Machine-learning estimates, not calculations

## film of tetragonal Ti$_{4}$O$_{5}$ (101) on tetragonal W$_{5}$Si$_{3}$ (110)
estimated r2SCAN+rVV10 results
W$_{sep}$: 3.83 J/m2

## Pm-3m RbCaF3(110) on Fm-3m CaTe(100)
estimated r2SCAN+rVV10 results
W$_{sep}$: 0.91 J/m2

## film of rutile IrO$_{2}$ (100) on rhombohedral LiRhO$_{2}$ (10-14)
estimated r2SCAN+rVV10 results
remark: this method failed a lab check: work of separation
W$_{sep}$: 2.41 J/m2

## film of hexagonal Ti$_{2}$InN (0001) on cubic Li$_{2}$S (110)
estimated r2SCAN+rVV10 results
remark: this method failed a lab check: work of separation
W$_{sep}$: 1.58 J/m2

## P63/mcm Hf5Ge3(10-11) on R-3m SrZrN2(10-14)
estimated r2SCAN+rVV10 results
remark: this method failed a lab check: work of separation
W$_{sep}$: 2.01 J/m2

## film of cubic TiRu (110) on orthorhombic CaCl$_{2}$ (010)
estimated r2SCAN+rVV10 results
remark: this method failed a lab check: work of separation
W$_{sep}$: 0.95 J/m2

## P4/mmm MnPd(001) on Fm-3m Cu(111)
estimated r2SCAN+rVV10 results
W$_{sep}$: 3.04 J/m2

## Ir(111) on Mo-ended MoB2(0001) (rhombohedral MoB2 structure)
estimated r2SCAN+rVV10 results
remark: this method has passed no lab check, and failed one on pairs that react
W$_{sep}$: 5.53 J/m2